Calculated results with some random noise added

Within approximate HSE06, Ga on Si's site next to interstitial Li in alpha-quartz SiO2 (P3221) (remark: Ga_Si–Li_i can rearrange into a lower defect) is found to have a binding energy (positive if they attract) (Ga_Si(0) + Li_i(+1) → Ga_Si–Li_i(+1)) of 0.47 eV.

Within approximate HSE06, a lithium-for-zinc substitution neighboring an indium monovacancy in GaInO₄Zn (P2/m) (ordered alloy phase) (remark: Li_Zn–v_In can rearrange into a lower defect) is found to have a binding energy (positive if they attract) (Li_Zn(-1) + v_In(-2) → Li_Zn–v_In(-3)) of -0.39 eV.

A lanthanum-for-calcium substitution neighboring a sodium-for-calcium substitution in CaF₂ (Fm3̄m) was studied in approximate HSE06, where its binding energy (positive if they attract) (La_Ca(0) + Na_Ca(-1) → La_Ca–Na_Ca(-1)) equals 0.41 eV.

Within approximate HSE06, an aluminum-for-zirconium substitution neighboring a scandium-for-hafnium substitution in HfO₄Zr (Pc) (ordered alloy phase) (remark: the host may rearrange around Al_Zr–Sc_Hf(0); Al_Zr–Sc_Hf can rearrange into a lower defect) is found to have a binding energy (positive if they attract) (between neutral defects) of 1.43 eV.

Within approximate HSE06, a nitrogen-for-carbon substitution neighboring a sulfur-for-carbon substitution in 4H-CSi (P6₃mc) is found to have a binding energy (positive if they attract) (N_C(+1) + S_C(0) + e⁻ → N_C–S_C(0)) of -0.09 eV.

Within approximate HSE06, an aluminum–oxygen divacancy in rhombohedral perovskite AlLaO₃ is found to have a binding energy (positive if they attract) (v_Al(-3) + v_O(+1) → v_Al–v_O(-2)) of 0.96 eV.

An aluminum-for-silicon substitution neighboring an yttrium-for-zirconium substitution in zircon (O₄SiZr) was studied in approximate HSE06, where its binding energy (positive if they attract) (Al_Si(-1) + Y_Zr(-1) → Al_Si–Y_Zr(-2)) equals -0.49 eV.

Within approximate HSE06, S on O's site next to interstitial O in monoclinic HfO2 (P21/c) (remark: S_O–O_i(+2) has rearranged away from the named sites) is found to have a binding energy (positive if they attract) (S_O(+2) + O_i(0) → S_O–O_i(+2)) of 3.94 eV.

Within approximate HSE06, S on As's site next to Sn on In's site in CuAu-I ordered InGaAs2 (P-4m2) (an ordered alloy) is found to have a binding energy (positive if they attract) (S_As(+1) + Sn_In(+1) → S_As–Sn_In(+2)) of -0.47 eV.

A magnesium-for-indium substitution neighboring a tin-for-indium substitution in bixbyite In₂O₃ was studied in approximate HSE06, where its binding energy (positive if they attract) (between neutral defects) equals 2.53 eV.

A niobium-for-zirconium substitution neighboring a strontium-for-zirconium substitution in monoclinic O₂Zr was studied in approximate HSE06, where its binding energy (positive if they attract) (Nb_Zr(+1) + Sr_Zr(-2) → Nb_Zr–Sr_Zr(-1)) equals 0.52 eV.

Within approximate HSE06, a vacancy of Ge next to a vacancy of O in α-quartz GeO2 (P3121) (remark: v_Ge–v_O can rearrange into a lower defect; v_Ge can rearrange into a lower defect) is found to have a binding energy (positive if they attract) (Fermi level at the host's own trapped hole's level) of 0.61 eV.